C4H10N2O2 (Pnma), (001) surface | ML-r2SCAN+rVV10 | surface energy γ 0.18 J m-2